Surrogate-model predictions (not calculations).

P4/nmm BiOCl(001) on Pmc21 AlInN2(100) [wurtzite (11-20)] by ML-r2SCAN+rVV10 (remark: this method failed a lab check) -> work of separation 0.60 J/m²
melt-quenched amorphous Hf$_{0.48}$Zr$_{0.4}$Al$_{0.12}$O$_x$N$_y$ (N/(N+O) = 0.66) by ML-r2SCAN+rVV10 (remark: a learned potential made the glass) -> formation energy per atom -2.32 eV atom⁻¹